Properties predicted by machine learning for materials that may not exist (not calculations).

ML-PBEsol gives CuNRu₂Y (Cmcm) an electronic density of states at the Fermi level N(EF) of 0.75 per eV per atom. ML-r2SCAN+rVV10 gives Au(111)/Al-ended V₂AlC(0001) an interfacial separation of 2.17 Å.